Surrogate-model predictions

According to surrogate HSE06, the V_{C}–P_{C} center in 4H-SiC (remark: shallow levels aren't counted) has a transition level above valence band (+1/0) of 2.06 eV.
According to ML-predicted HSE06, interstitial Cr next to interstitial F in MgO in Fm-3m (remark: shallow levels aren't counted) has a transition level above valence band (+2/+1) of 2.26 eV.